Estimated by a model fitted to DFT

crystal & method & remark & W_sep [J/m2] \\
\hline
body-centered cubic K(100)/orthorhombic Sr3Sn2O7(100) interface & ML-estimated r2SCAN+rVV10 & this method failed a lab check: work of separation & 0.3 \\
α-V3S(110)/monoclinic HgCdO2(100) interface & ML-estimated r2SCAN+rVV10 & this method failed a lab check: work of separation & 2.87 \\
tetragonal NbPd3(001)/tetragonal BaZrN2(001) interface & ML-estimated r2SCAN+rVV10 & this method failed a lab check: work of separation & 1.52 \\
Pmmn CuTe(001) on P63/mmc Sr(10-11) & ML-estimated r2SCAN+rVV10 & - & 1.61 \\
hexagonal Mg(0001)/tetragonal Li2CN2(101) interface & ML-estimated r2SCAN+rVV10 & this method failed a lab check: work of separation & 0.25 \\
tetragonal Nb5Si3(100)/tetragonal Nb3Si(100) interface & ML-estimated r2SCAN+rVV10 & - & 5 \\
anti-ThCr2Si2-type Gd2BiO2(103)/hexagonal Mg(10-10) interface & ML-estimated r2SCAN+rVV10 & - & 1.14 \\
orthorhombic LaFeO3(100)/hexagonal Si3N4(10-10) interface & ML-estimated r2SCAN+rVV10 & - & 2.83 \\